Values estimated by a neural network for possibly hypothetical materials (not first-principles results).

When Sr4Ni2In5 (space group P2/m, #10) is calculated with ML-r²SCAN, the density of states at the Fermi energy is 0.58 per eV per atom.
When RhLa3Pt2 (space group Pmc21, #26) is calculated with ML-r²SCAN, the density of states at the Fermi energy is 0.61 per eV per atom.
When ScZn2Ti4 (space group Cmmm) is calculated with ML-r²SCAN, the density of states at the Fermi energy is 0.8 per eV per atom.
When BaRuIn4 (space group Pmma) is calculated with ML-r²SCAN, the density of states at the Fermi energy is 0.59 per eV per atom.
When ZnMn5S8 (space group F-43m, #216) is calculated with ML-r²SCAN, the density of states at the Fermi energy is 0.36 per eV per atom.
When Ca4AlIn2Bi5Sb (space group Pbam, #55) is calculated with ML-r2SCAN+rVV10, the density of states at the Fermi energy is 0.19 per eV per atom.
We ran ML-r²SCAN on Ce2In3Ga4Ir2Rh (space group Amm2, #38) and found that its density of states at the Fermi energy is 0.65 per eV per atom.
We ran ML-r²SCAN on LaCuSbTe6Pd15 (space group F-43m) and found that its density of states at the Fermi energy is 0.50 per eV per atom.
When Y4PdRh5 (space group P4/mmm, #123) is calculated with ML-r²SCAN, the density of states at the Fermi energy is 0.49 per eV per atom.
When Sc3Ca2Au (space group P-3m1, #164) is calculated with ML-r²SCAN, the density of states at the Fermi energy is 0.9 per eV per atom.
When Zr2RhIr (space group Cmcm, #63) is calculated with ML-r²SCAN, the density of states at the Fermi energy is 0.35 per eV per atom.
We ran ML-r²SCAN on Mg4Ti2Al3 (space group C2/m, #12) and found that its density of states at the Fermi energy is 0.40 per eV per atom.
When Zr3AsSe (space group Pnma, #62) is calculated with ML-r²SCAN, the density of states at the Fermi energy is 0.53 per eV per atom.
We ran ML-r²SCAN on RuSi64 (space group P-43m, #215) and found that its density of states at the Fermi energy is 0.09 per eV per atom.
We ran ML-r²SCAN on Sn6SbAs7 (space group Cmmm) and found that its density of states at the Fermi energy is 0.39 per eV per atom.
We ran ML-r²SCAN on CuAgIr16 (space group I4/mmm, #139) and found that its density of states at the Fermi energy is 1.0 per eV per atom.